Estimates, from a fitted model

For each compound: ML-estimated fundamental gap [electron volts]; ML-estimated Young modulus [GPa]; ML-estimated ΔH_f [eV/atom]; ML-estimated atomic volume [Å³/atom]; ML-estimated compression modulus [GPa]
Cu0.675Al0.62Ge0.3102Si0.0548S2, 2.5 76 -0.84 19.4 64
Ca3InS4Cl, 3.2 61 -1.99 24 47
Na0.4K0.6SrCO3F, 6.4 61 -2.63 15.1 52
ZnAg0.61Cu1.39SnSe4, 1.0 60 -0.46 24 57
KVS2O7, 2.5 44.2 -1.91 13.9 27
Fe0.05In0.95F3 (Pnma), 4.8 50 -2.75 14.4 25
Tl5InTe9, 0.62 26.1 -0.23 34 24
NaMoAsO6, 3.2 87 -1.82 12.7 61